Rough figures, taken from calculations and perturbed at random.

[approximate r2SCAN with HSE06 band edges] The n-type Schottky barrier for the ReB2/GaN(000-1) metal-semiconductor junction (remark: this method failed its lab check) is 1.1 eV.
Evaluating the n-type Schottky barrier for L21 Co2FeGa(110) on an ilmenite-type CaSnO3(10-14) substrate (remark: this method failed a lab check: a barrier's change between two metals on one substrate) with approximate r2SCAN+rVV10 with HSE06 band edges gives about 1.28 eV.
This section concerns the PtZn/AlGaAs2(001) metal-semiconductor junction (remark: this method failed its lab check), whose n-type Schottky barrier in approximate r2SCAN with HSE06 band edges is 0.76 eV.
For the orthorhombic perovskite-structured LaInO3(010)/Cu(111) interface, the approximate r2SCAN+rVV10 with HSE06 band edges n-type Schottky barrier is 2.1 eV.
As for I4/mmm MoSi2(001) on R-3m AgScO2(01-12) (remark: this method failed a lab check: a barrier's change between two metals on one substrate), the n-type Schottky barrier with approximate r2SCAN+rVV10 with HSE06 band edges comes out at about 0.64 eV.
Applied to Y5Sn3 on α-Ga2O3(0001) (remark: this method failed its lab check), approximate r2SCAN with HSE06 band edges gives the n-type Schottky barrier as -0.06 eV.
The approximate r2SCAN with HSE06 band edges result for the n-type Schottky barrier of the Ti/CdTe(001) metal-semiconductor junction (remark: this method failed a lab check: a barrier's change between two contacts on one III–V crystal; this method failed a lab check: a barrier's change between two nitrides or other such compounds on Si or Ge) is about 0.00 eV.
The short answer is that the approximate r2SCAN with hybrid band edges band offset CBM(Be2Tm2O5) − CBM(GaN) for amorphous Be2Tm2O5 on GaN (remark: a learned potential made the glass; this method failed a lab check: barrier for electrons; 4f levels left out) is 2.17 eV.
The entry for HfSi2 on 3C-SiC(001) (remark: this method failed its lab check) records the approximate r2SCAN with HSE06 band edges n-type Schottky barrier as about 0.6 eV.
In this work, the n-type Schottky barrier for P4/nmm HfSiS(001) on P4/nmm LaCuOS(001) (remark: this method failed a lab check: a barrier's change between two metals on one substrate) at the approximate r2SCAN+rVV10 with HSE06 band edges level is 1.99 eV.
If you need the n-type Schottky barrier for the TaSi2/CdS(10-10) metal-semiconductor junction (remark: this method failed a lab check: a barrier's change between two contacts on one III–V crystal; this method failed a lab check: a barrier's change between two nitrides or other such compounds on Si or Ge), approximate r2SCAN with HSE06 band edges gives about 0.14 eV.
For the n-type Schottky barrier for hexagonal HfB2(10-11) on a tetragonal AgLaOS(001) substrate (remark: this method failed a lab check: a barrier's change between two metals on one substrate), the approximate r2SCAN+rVV10 with HSE06 band edges value is about 1.41 eV.
Approximate r2SCAN+rVV10 with HSE06 band edges predicts the n-type Schottky barrier for Fm-3m NdS(100) on Cmcm Sr2Ta2O7(010) (remark: this method failed a lab check: a barrier's change between two metals on one substrate; 4f levels left out) to be 0.02 eV.
Evaluating the n-type Schottky barrier for a Rh(110) contact to ML MoSe2 (remark: this method failed a lab check: a barrier's change between two contacts, against spectra) with approximate r2SCAN+rVV10 with HSE06 band edges gives about 0.68 eV.
Applied to the V2C/β-Ga2O3(100) metal-semiconductor junction (remark: this method failed its lab check), approximate r2SCAN with HSE06 band edges gives the n-type Schottky barrier as about 0.76 eV.
For the CoSi2/GaAs(100) metal-semiconductor junction (remark: this method failed a lab check: a barrier's change between two contacts on one III–V crystal; this method failed a lab check: a barrier's change between two nitrides or other such compounds on Si or Ge), the approximate r2SCAN with HSE06 band edges n-type Schottky barrier is 0.61 eV.
